Surrogate-model predictions

crystal & functional & W$_{sep}$ [J m⁻²] \\
\hline
film of cubic Mg$_{2}$Si(111) on tetragonal BaTe$_{3}$(100) & estimated r²SCAN+rVV10 & 1.1 \\